Estimates for ideal, clean interfaces

Pbam Ru5Si3(010) on Pm-3m TiIr3(110) was studied in estimated r2SCAN+rVV10, where its ideal work of separation equals 6.24 J/m². NbRh3 (100) [Pm-3m] on top of YRh2 (111) [Fd-3m] was studied in estimated r2SCAN+rVV10, where its ideal work of separation equals 4.03 J/m². Within estimated r2SCAN+rVV10, ZrB12 (110) [Fm-3m] on top of CuGaS2 (110) [I-42d] (remark: this method failed a lab check: work of separation) is found to have an ideal work of separation of 2.01 J/m². R-3m GeSb2Te4(0001) on P63mc AlN(0001)A was studied in estimated r2SCAN+rVV10, where its ideal work of separation equals 0.34 J/m².